ML-r²SCAN predicts that BaLa₂O₇W (space group P2₁/c, #14) has an electronic dielectric permittivity ε_el (r2SCAN meta-GGA) of 4.47.
ML-HSE06 predicts that NaTlTe (space group Pnma) has an ion-clamped dielectric constant of 9.0.
ML-HSE06 gives N₄SiSnZn₂ (space group I4̄, #82) an ion-clamped dielectric constant of 5.34.
ML-r2SCANh predicts that O₄Ra₂Si (space group Pnma, #62) has an ion-clamped dielectric constant of 3.29.
ML-r2SCAN and r2SCAN+rVV10 gives La₃LiSe₇Sn (space group P6₃, #173) an ion-clamped dielectric constant of 7.37.
ML-HSE06, on the structure from r2SCANh gives GaO₃Rh (space group R3̄, #148) an ion-clamped dielectric constant from the HSE06 hybrid functional of 5.72.
ML-r²SCAN predicts that HfO₄Sn (space group P2₁/c, #14) has an ion-clamped dielectric constant of 4.24.
ML-r²SCAN predicts that ClHKORb (space group P2₁/m, #11) has an ion-clamped dielectric constant of 2.23.
ML-r²SCAN predicts that CeAgP4O12 (space group P21/c) has an ion-clamped dielectric constant of 2.86.
ML-r²SCAN gives CFKO₃Sr (space group P6̄m2, #187) an ion-clamped dielectric constant of 2.31.
ML-r²SCAN gives SrSn3S4 (space group R3m) an electronic dielectric permittivity ε_el (r2SCAN meta-GGA) of 11.0.
ML-HSE06 gives BaZn2V2O8 (space group I41cd) an ion-clamped dielectric constant of 3.65.
ML-r²SCAN gives La5C2I9 (space group P-1) an electronic dielectric permittivity ε_el (r2SCAN meta-GGA) of 5.68.
ML-HSE06 predicts that MgSb₂ (space group Pbca, #61) has an ion-clamped dielectric constant of 11.7.
ML-r²SCAN gives Nd3AuO6 (space group P-1) an ion-clamped dielectric constant of 4.79.
ML-HSE06 predicts that Mg₂O₆SiTi (space group R3, #146) has an ion-clamped dielectric constant of 3.75.
ML-r²SCAN gives Ga₄O₇Ra (space group Pmn2₁, #31) an ion-clamped dielectric constant of 3.24.
ML-r²SCAN predicts that Ti3GeO8 (space group P4122) has an ion-clamped dielectric constant of 5.41.
ML-PBEsol+U predicts that NdNi₄O₈ (space group R3̄m, #166) has an ion-clamped dielectric constant of 7.82.
ML-r²SCAN gives SbIn3Al8N12 (space group P1) an electronic dielectric permittivity ε_el (r2SCAN meta-GGA) of 5.48.
ML-r2SCAN+U and HSE06 predicts that HfO₄V (space group P2/c, #13) has an ion-clamped dielectric constant of 5.28.
ML-r2SCANh gives Nb₅O₁₅V (space group Cc, #9) an ion-clamped dielectric constant of 4.87.
ML-HSE06 gives Ag₂GeSeSiTe₃ (space group P1, #1) an ion-clamped dielectric constant of 9.8.
ML-HSE06 gives BaP (space group Fm3̄m, #225) an ion-clamped dielectric constant of 6.86.
ML-r²SCAN gives BaCdFSb (space group P4/nmm, #129) an electronic dielectric permittivity ε_el (r2SCAN meta-GGA) of 8.1.
ML-HSE06 gives MnSSeZn (space group P2₁, #4) an ion-clamped dielectric constant of 5.43.
ML-HSE06 predicts that LiMgN₄WY (space group Pc, #7) has an ion-clamped dielectric constant of 4.84.
ML-r²SCAN gives Ca6CdHf(BO3)6 (space group R-3) an ion-clamped dielectric constant of 3.13.
ML-r²SCAN predicts that K₃NdP₂S₈ (space group P2₁/c, #14) has an electronic dielectric permittivity ε_el (r2SCAN meta-GGA) of 4.02.
ML-r²SCAN gives Ag₇S₇SiTlZr₂ (space group C2/m, #12) an ion-clamped dielectric constant of 9.4.
ML-HSE06 gives LiBa2CuAs2 (space group P-6m2) an ion-clamped dielectric constant of 9.1.
ML-HSE06 predicts that AlLiN₄Si₂ (space group Pbca, #61) has an ion-clamped dielectric constant of 3.98.